Rough figures, taken from calculations and perturbed at random

With approximate HSE06, we obtain for the first-neighbour pair formed by a single Ti atom replacing Hf and Sc occupying one Hf site in monoclinic HfO2 (remark: the host may rearrange around Sc_Hf–Ti_Hf(+1)) a +1/0 level relative to the VBM of 0.6 eV.

Calculations on Ga interstitial in charge state +3 in Hf0.5Zr0.5O2 in hafnia's polar orthorhombic form, with Hf and Zr in alternate (001) planes with approximate r2SCAN yield an energy barrier for diffusion (excluding formation) (along [1 0 0]) of 1.82 eV.

Calculations on a nearest-neighbor pair of a Sb atom occupying a Sn site and Al at a Sn site in rutile SnO2 [P42/mnm] with approximate HSE06 yield a Fermi-level-dependent binding energy at mid-gap of 0.19 eV.

With approximate HSE06, we obtain for a nearest-neighbor pair of a Sn atom occupying a Si site and Se at a Si site in diamond cubic Si a ε(+2/+1) above the valence band maximum of 0.79 eV.